Learned estimates of DFT results:

With ML-r2SCAN with HSE06 band edges, we obtain for Cl on O's site in SnO2 in P42/mnm (remark: further charges may be stable) a (0/+) defect level above the top of the valence band of 2.81 eV. With ML-r2SCAN with HSE06 band edges, we obtain for S_{N} in ordered Ga0.75Al0.25N in Cm (remark: further charges may be stable) a (0/+) defect level above the top of the valence band of 3.68 eV.